Surrogate-model predictions

According to estimated HSE06, interstitial Cl next to interstitial K in theta-Al2O3 (space group C2/m) has an E_b for Cl_i[+] + K_i[+] → (Cl_i–K_i)[2+] (positive = bound) of -0.17 eV.